- Rb2MgHfO4 [I-4], (112) surface: ML-r2SCAN E_surf 0.83 J/m²
- Zn2Ni4Hf [Cmmm, #65]: ML-r2SCAN estimated energy gap 0.00 eV
- CrTeO6 [P21]: ML-r2SCAN+rVV10 CBM effective mass 4.7 m_0
- V5Mg5O2 [P2/c, #13], vanadium diffusion via vacancies, path: the easiest: ML-r2SCAN on a learned potential's paths migration energy barrier 1.26 eV
- GaMgNd (10-10) [P-62m, #189]: ML-r2SCAN electron work function 2.92 eV
- In6ZnBa9Sb2O24 [P2/c, #13]: ML-r2SCAN+U and HSE06 static dielectric constant 22.7
- Ni2Y3Ge4 (100) [C2/m, #12]: ML-RPBE RPBE-calculated oxygen adsorption energy ΔE_O* -2.04 eV
- amorphous Au25Al16Se21Te38: ML-HSE06 (remark: a learned potential made the glass) estimated electronic gap not counting tail states 1.74 eV
- ordered Ba0.25Ca0.75Se [P4/mmm, #123]: ML-r2SCAN+rVV10 CBM effective mass 0.44 m_0
- TmTl(100) grown on GaSb(110): ML-r2SCAN+rVV10 (remark: this method failed a lab check) work of interfacial separation 2.29 J/m²
- Al3Ga on amorphous ZrO2: ML-r2SCAN (remark: a learned potential made the glass) W_sep (unrelaxed) 1.99 J/m²
- InBa4Ge3 [Pmm2, #25]: ML-r2SCAN, from the Fermi surface average unscreened plasma frequency 1.77 eV
- Pt2Pd3Mn3 [Cmmm, #65]: ML-r2SCAN bulk modulus 169 GPa
- NbB2 on InGaAs2(001): ML-r2SCAN interfacial energy per unit area (γ_int) 1.35 J/m²
- AlCoPtHf [F-43m, #216]: ML-r2SCAN estimated energy gap 0.00 eV
- BiAl2InSb2 [P-4m2, #115], In diffusion via vacancies, ion charge: 2, path: the easiest: ML-HSE06 on a learned potential's paths migration energy barrier 1.33 eV